Within ML-r2SCAN with HSE06's shift, Si0.74Zr0.26OxNy glass (N/(N+O) = 0.38) (remark: a learned potential made the glass; this method failed a lab check) is found to have a predicted Tauc gap of 3.90 eV.